Crystal; Theory; Remark; Work of separation [J/m²]
BaZrO3 (110) [Pm-3m] on top of Cs2TeBr6 (100) [Fm-3m]; ML-r²SCAN+rVV10; this method failed a lab check; 0.3
Pnma Cs2S(001) on Immm V3B4(001); ML-r²SCAN+rVV10; this method failed a lab check; 0.9
KDyS2 (0001) [R-3m] on top of Ge2As2Te5 (0001) [P-3m1]; ML-r²SCAN+rVV10; this method failed a lab check; 0.3
Pm-3m NiAl(110) on P63mc InN(0001)A; ML-r²SCAN+rVV10; this method failed a lab check; 2.6
KrF2 (101) [I4/mmm] on top of SrHBr (001) [P4/nmm]; ML-r²SCAN+rVV10; this method failed a lab check; 0.4
TiSe (10-10) [P6_3/mmc] on top of LaMg3 (110) [Fm-3m]; ML-r²SCAN+rVV10; this method failed a lab check; 1.5
LaMg3 (111) [Fm-3m] on top of Ga (001) [Cmce]; ML-r²SCAN+rVV10; this method failed a lab check; 2.2
P42/mmc PtS(112) on Pnma PbBr2(001), fit 2; ML-r²SCAN+rVV10; this method failed a lab check; 0.7
CaO2 (001) [I4/mmm] on top of CdTe (110) [F-43m]; ML-r²SCAN+rVV10; this method failed a lab check; 0.3
Pt (100) [Fm-3m] on top of CdS (110) [F-43m]; ML-r²SCAN+rVV10; this method failed a lab check; 2.1
IrO2 (101) [P4_2/mnm] on top of Si (110) [Fd-3m], fit 4; ML-r²SCAN+rVV10; this method failed a lab check; 3.5
NdTe (100) [Fm-3m] on top of SrMnO3 (110) [Pm-3m], fit 2; ML-r²SCAN+rVV10; this method failed a lab check; 2.8
Ca4Bi2O (001) [I4/mmm] on top of Ta2O5 (100) [C2/c]; ML-r²SCAN+rVV10; this method failed a lab check; 0.8
LiRhO2 (10-14) [R-3m] on top of Ag2BaSnS4 (001) [I222]; ML-r²SCAN+rVV10; this method failed a lab check; 1.0
Ti8C5 (01-12) [R-3m] on top of Ti2AlN (10-10) [P6_3/mmc]; ML-r²SCAN+rVV10; this method failed a lab check; 2.3
Ca (100) [Fm-3m] on top of Zn2SnO4 (100) [Imma] [spinel (110)]; ML-r²SCAN+rVV10; this method failed a lab check; 3.6
NiCl2 (0001) [R-3m] on top of AlGaN2 (010) [Pmc2_1] [wurtzite (10-10)], fit 3; ML-r²SCAN+rVV10; this method failed a lab check; 0.3
Pca21 PtGeSe(010) on R-3m SrCN2(01-12); ML-r²SCAN+rVV10; this method failed a lab check; 0.5
Ga2AsP (100) [P-4m2] [zincblende (110)] on top of YRh2 (110) [Fd-3m]; ML-r²SCAN+rVV10; this method failed a lab check; 2.7
ZrB12 (111) [Fm-3m] on top of CoPt (101) [P4/mmm]; ML-r²SCAN+rVV10; this method failed a lab check; 4.9
R-3m CdCl2(0001) on Cmcm DyCl3(021); ML-r²SCAN+rVV10; this method failed a lab check; 0.2
Zr (10-11) [P6_3/mmc] on top of ScAlN2 (010) [Pmc2_1] [wurtzite (10-10)]; ML-r²SCAN+rVV10; this method failed a lab check; 2.9
NiSi2 (110) [Fm-3m] on top of SrWO4 (001) [I4_1/a]; ML-r²SCAN+rVV10; this method failed a lab check; 0.5
C2/m Al2O3(100) on Pca21 Bi2MoO6(110); ML-r²SCAN+rVV10; this method failed a lab check; 0.6